compound & symmetry & system & functional & remark & result \\
\hline
InK₃P₂ & C2/c, no. 15 & In vacancy (VIn) & ML-hybrid DFT (HSE06) & further charges may be stable & (1+/0) thermodynamic transition level above the valence band edge 1.11 eV \\
AuPb₃ contact to ZnO (0001̄) & - & - & ML-DFT (r2SCAN) & - & interfacial energy σ 0.86 J/m^2 \\
AlGa₂Te₃(201̄) surface & C2/m, no. 12 & - & ML-DFT (r2SCAN) & - & Ead of S using r²SCAN 0.84 eV \\
amorphous Fe64Cu24Ti12 & - & - & ML-DFT (r2SCAN) & a learned potential made the glass & formation energy per atom (E_form) 0.11 eV/atom \\